Neural-network predictions for materials that may not exist (not first-principles results)

orthorhombic Y3Hf4TaAs9N3 in Pcca, No. 54, N_Hf defect, under the most favorable growth conditions for the defect by ML-r2SCAN with HSE06 band edges (remark: further charges may be stable) → defect formation energy at the valence band maximum (q = +1) 4.71 eV
monoclinic CuInTiTe3 in P2_1/m, No. 11 by ML-r2SCAN+rVV10 → real relative permittivity (n² − k²) at 633 nm 10.1
tetragonal Rh5MnIn4 in P4/mmm, No. 123 by ML-r2SCAN meta-GGA → minimum unscreened plasma frequency 3.32 eV
AlP0.0625Sb0.9375/Al0.9375Ga0.0625Sb on GaSb(001) by ML-HSE06 with spin–orbit coupling → predicted bandgap of the second layer 1.42 eV
tetragonal Hf2Hg3Pd10Au5 in P4/mmm, No. 123 by ML-r2SCAN meta-GGA → total DOS at the Fermi energy 0.264 per eV per atom
monoclinic CsCrV2O7 in P2/c, No. 13 by ML-r2SCAN+U → d ln μ/d ln V of the magnetic moment μ 0.07
Zr6RuZn5 in Cmmm by ML-r2SCAN meta-GGA → elastic stiffness C13 106 GPa
orthorhombic Ca24Cu5Ge2Ir5 in Immm, No. 71 by ML-r2SCAN meta-GGA → D(EF) 0.414 per eV per atom